formula, functional, VBO (film − the substrate) [eV]
P-3m1 CaMg2As2(0001) on Pnma GeSe(100), ML-r2SCAN+rVV10 with HSE06 band edges, 0.33
tetragonal ZnP2(001) grown on hexagonal BaAgSb(10-10), ML-r2SCAN+rVV10 with HSE06 band edges, -1.41
tetragonal CuInSe2(101) grown on tetragonal AgAlSe2(101), ML-r2SCAN+rVV10 with HSE06 band edges, 0.65
I-42d ZnGeAs2(110) on Pm-3m BaSnO3(100), ML-r2SCAN+rVV10 with HSE06 band edges, 2.43
cubic Si(100) grown on orthorhombic BaZnOS(010), ML-r2SCAN+rVV10 with HSE06 band edges, 2.10
monoclinic SrSiO3(10-1) grown on tetragonal Ba2ZrO4(001), ML-r2SCAN+rVV10 with HSE06 band edges, -2.07
monoclinic ScNbO4(010) grown on monoclinic BiVO4(11-1), ML-r2SCAN+rVV10 with HSE06 band edges, -1.04
Fm-3m K2SnCl6(100) on P-3m1 CaMg2Sb2(10-11), ML-r2SCAN+rVV10 with HSE06 band edges, -3.86